Note: every value here is a machine-learned estimate of the named method's result; none was calculated or measured. Some random noise has been added.

Checked the ML-r2SCAN relaxed separation energy per unit area for CoAl(110)/TiC(001) (rock salt structure) with H at a coverage of 0.10 ML between film and substrate (remark: not checked against measurements) and got 2.06 J/m2.
For Rh(111) in contact with Li2CO3(001) (zabuyelite structure) across an interface containing 8.5e14 atoms/cm² of S (remark: not checked against measurements), the ML-r2SCAN interfacial work of separation is 0.2 J/m2.
Here the relaxed film-substrate work of separation for the interface between TiAl(101) and X1 oxyorthosilicate-type La2SiO5(-101) containing 0.70 ML of N (remark: this method failed a lab check: a work of adhesion's change between two substrates) is given by ML-r2SCAN+rVV10 as about 1.2 J/m².
With the ML-r2SCAN+rVV10 functional, the relaxed work of separation (cost per unit area of detaching the film, with the impurity on the more favourable face) for Ag(111) in contact with α-MoB-type WB(112) across an interface containing B impurities at 1.3e15 cm⁻² (remark: this method has passed no lab check, and failed one on pairs that react) works out to about 1.8 J/m2.
For the Ru(0001)/fluorite-type CaF2(111) stack with 1.3e15 H atoms per square centimetre between the layers (remark: not checked against measurements), the ML-r2SCAN relaxed separation work is 0.0 J/m².
Here the work of adhesion (energy per area to part the interface into relaxed surfaces, leaving the impurity where the energy is lower) for the Ir(111)/rutile-type RuO2(101) interface after the addition of 0.87 ML of O (remark: not checked against measurements) is given by ML-r2SCAN as 0.52 J/m².
In the ML-r2SCAN+rVV10 description of an overlayer of Sn(100) on ruthenium diboride-type RuB2(110) with H at an areal density of 3.6 nm^-2 at the buried interface (remark: this method has passed no lab check, and failed one on pairs that react), the relaxed work of separation (impurity left on the energetically preferred surface) is 1.2 J/m2.
